Machine-learning estimates, not calculations

1. C54 RuAl2(001)/orthorhombic Bi2GeO5(100) junction: ML-predicted r2SCAN+rVV10 work per unit area to separate the interface into two free surfaces 2.3 J m⁻²
2. orthorhombic Sr2In2O5(100)/cubic InP(100) junction: ML-predicted r2SCAN+rVV10 work per unit area to separate the interface into two free surfaces 2.7 J m⁻²
3. orthorhombic Pd7Se4(010)/trigonal Ni2In3(01-11) junction: ML-predicted r2SCAN+rVV10 work per unit area to separate the interface into two free surfaces 2.2 J m⁻²
4. orthorhombic Cu3Sn(001)/hexagonal TiSe(10-10) junction: ML-predicted r2SCAN+rVV10 work per unit area to separate the interface into two free surfaces 0.9 J m⁻²
5. tetragonal TiAlN2(110) [rock salt (100)]/orthorhombic AgCuS(010) junction: ML-predicted r2SCAN+rVV10 (remark: this method failed a lab check: work of separation) work per unit area to separate the interface into two free surfaces 1 J m⁻²
6. Ni(001) on top of Mg-terminated MgB2(0001) (aluminium diboride structure): ML-predicted r2SCAN+rVV10 (remark: this method has passed no lab check, and failed one on pairs that react) reversible work per unit area to separate the interface into two free surfaces 3.5 J m⁻²
7. Pnma NiGe(101) on Pnnm NiSb2(010): ML-predicted r2SCAN+rVV10 work per unit area to separate the interface into two free surfaces 1.7 J m⁻²
8. cubic GaN(110)/orthorhombic Na2PtO2(001) junction: ML-predicted r2SCAN+rVV10 work per unit area to separate the interface into two free surfaces 2 J m⁻²